ML estimates for real and hypothetical materials

Pm-3m LuMg(110) deposited on Pnma Sr3SiO(100) / ML-r2SCAN+rVV10 with HSE06 band edges (remark: this method failed a lab check) / n-type Schottky barrier 0.6 eV
Pm-3n Mo3Si(111) on P4/nmm LaOF(001) / ML-r2SCAN+rVV10 with HSE06 band edges (remark: this method failed a lab check) / n-type Schottky barrier 2.8 eV
P63/m Ti3Se4(10-10) on F-43m DyNiSb(110) / ML-r2SCAN+rVV10 with HSE06 band edges (remark: this method failed a lab check; 4f levels left out) / n-type Schottky barrier 0.3 eV
I4/mmm NbPd3(101) on P3121 Pb(10-10) / ML-r2SCAN+rVV10 with HSE06 band edges (remark: this method failed a lab check) / n-type Schottky barrier 0.2 eV